InP/In0.1875Ga0.8125As0.8125P0.1875 on InP(001) / ML-HSE06+SOC (remark: this method failed a lab check) / CBM of In<sub>0.1875</sub>Ga<sub>0.8125</sub>As<sub>0.8125</sub>P<sub>0.1875</sub> relative to InP -0.12 eV
In0.125Al0.6875Ga0.1875P/Al0.8125Ga0.1875As0.1875P0.8125 on Ge(110) / ML-HSE06+SOC (remark: this method failed a lab check) / CBM of Al<sub>0.8125</sub>Ga<sub>0.1875</sub>As<sub>0.1875</sub>P<sub>0.8125</sub> relative to In<sub>0.125</sub>Al<sub>0.6875</sub>Ga<sub>0.1875</sub>P -0.05 eV
Cd<sub>x</sub>Zn<sub>1−x</sub>O (x = 0.1875)/Mg<sub>x</sub>Zn<sub>1−x</sub>O (x = 0.0625) interface, (10−10) orientation, at the in-plane lattice constant of ZnO / ML-HSE06+SOC (remark: this method failed a lab check) / CBM of Mg<sub>0.0625</sub>Zn<sub>0.9375</sub>O relative to Cd<sub>0.1875</sub>Zn<sub>0.8125</sub>O 0.49 eV
In<sub>x</sub>Ga<sub>1−x</sub>As (x = 0.4375)/In<sub>0.1875</sub>Al<sub>0.6875</sub>Ga<sub>0.125</sub>P interface, (001) orientation, at the in-plane lattice constant of Hg<sub>0.3125</sub>Mg<sub>0.6875</sub>S / ML-HSE06+SOC (remark: this method failed a lab check) / CBM of In<sub>0.1875</sub>Al<sub>0.6875</sub>Ga<sub>0.125</sub>P relative to In<sub>0.4375</sub>Ga<sub>0.5625</sub>As 0.31 eV
InP/AlAs on InP(110) / ML-HSE06+SOC (remark: this method failed a lab check) / CBM of AlAs relative to InP 0.44 eV
Hg<sub>x</sub>Mg<sub>1−x</sub>Se (x = 0.6875)/ZnSe<sub>1−x</sub>Te<sub>x</sub> (x = 0.6875) interface, (110) orientation, at the in-plane lattice constant of Ge / ML-HSE06+SOC (remark: this method failed a lab check) / CBM of ZnSe<sub>0.3125</sub>Te<sub>0.6875</sub> relative to Hg<sub>0.6875</sub>Mg<sub>0.3125</sub>Se 1.36 eV
Si<sub>1−x</sub>Ge<sub>x</sub> (x = 0.1875)/Ge interface, (001) orientation, at the in-plane lattice constant of GaP<sub>0.75</sub>Sb<sub>0.25</sub> / ML-HSE06+SOC (remark: this method failed a lab check) / CBM of Ge relative to Si<sub>0.8125</sub>Ge<sub>0.1875</sub> 0.56 eV
Ge<sub>1−x</sub>Sn<sub>x</sub> (x = 0.09375)/Si<sub>0.0625</sub>Ge<sub>0.84375</sub>Sn<sub>0.09375</sub> interface, (001) orientation, at the in-plane lattice constant of Ge / ML-HSE06+SOC (remark: this method failed a lab check) / CBM of Si<sub>0.0625</sub>Ge<sub>0.84375</sub>Sn<sub>0.09375</sub> relative to Ge<sub>0.90625</sub>Sn<sub>0.09375</sub> 0.05 eV